crystal, symmetry, method, remark, result
La₂ZrRu₈Rh₁₆, R3̄m, ML-r²SCAN, -, estimated band gap 0.00 eV
Y₃MgZn₈, R3m, ML-r²SCAN, -, estimated band gap 0.00 eV
SnCo4Tl, F-43m, ML-r²SCAN, -, estimated band gap 0.00 eV
"amorphous SiO₂/HfO₂ with a mixed-oxide dipole layer (75% Mg, 25% Mo)", -, ML-r²SCAN, a learned potential made the glass; this method failed a lab check; the HfO2 is largely crystalline, threshold shift -0.279 V